Surrogate-model predictions for real and hypothetical materials (not simulated directly):

We ran ML-r2SCAN+rVV10 on monolayer ZrNCl on Ag(111) and found that its unrelaxed work of separation is 0.42 J/m².